Task: estimate the ML-r2SCAN result for the (111) surface of FeInO3 (C2/c).
Answer: ionization potential (IP) 5.79 eV

Q: What does ML-BEEF-vdW, on RPBE's structures give for hexagonal SrPtMg(11-20) (P-62m, no. 189)?
A: The BEEF-vdW adsorption energy of OOH is 1.38 eV.

Q: What does ML-r2SCAN give for cubic MgPdBi(100) (F-43m, no. 216)?
A: The work function Φ is 4.24 eV.

Q: What does ML-HSE06 give for monoclinic Cd2Ga6S11 (C2, no. 5)?
A: The ε_∞ is 5.23.

Q: What does ML-r²SCAN with HSE06 band edges give for a missing I atom in orthorhombic Mg8Sb5C10I (Imma, no. 74) (remark: further charges may be stable)?
A: The charge-state transition level (0/−) referenced to the VBM is 1.63 eV.

Q: What does ML-r²SCAN+rVV10 give for amorphous 29Al2O3·55.1BaO·15.9P2O5 (remark: a learned potential made the glass)?
A: The density is 4.03 g/cm³.

Task: estimate the ML-r²SCAN+rVV10 with HSE06 band edges result for the La2Si2O7(001)/SiC(110) [F-43m] heterojunction.
Answer: valence band offset of La2Si2O7 with respect to SiC -2.25 eV

Task: estimate the ML-TASK result for Li4VN3 (Ibca).
Answer: estimated band-gap energy 2.65 eV

Q: What does ML-r2SCAN give for orthorhombic Ni3SnSb2Pt2Rh (Immm, no. 71)?
A: The plasma energy is 4.03 eV.

Task: estimate the ML-r²SCAN with HSE06 band edges result for a TiB/GaP(110) Schottky contact (remark: this method failed a lab check).
Answer: n-type Schottky barrier 1.11 eV

Task: estimate the ML-r²SCAN+rVV10 result for rhombohedral Ag2CoFeO4 (R-3m, no. 166) (temp. 300 K).
Answer: isotopically pure lattice thermal conductivity 33 W m-1 K-1

Task: estimate the ML-r²SCAN+rVV10 result for a stack of two SnSeS monolayers (remark: this method failed a lab check).
Answer: reversible work of separation per unit interface area 0.250 J m-2

Task: estimate the ML-r2SCAN result for the RuBe/amorphous HfO2 interface (remark: a learned potential made the glass).
Answer: unrelaxed interfacial separation energy per unit area 2.94 J m-2

Task: estimate the ML-r²SCAN+rVV10 result for triclinic C4H6Cl2N2OV (P-1, no. 2).
Answer: incompressibility 16.1 GPa

Q: What does ML-r2SCAN give for the (001) surface of Ca2P2O7 (C2/m) (from the bulk band edges)?
A: The ionization potential (IP) is 7.95 eV.

Q: What does ML-r²SCAN+rVV10 give for PbI2 monolayer/PtTe2?
A: The unrelaxed separation energy per unit area is 0.19 J m-2.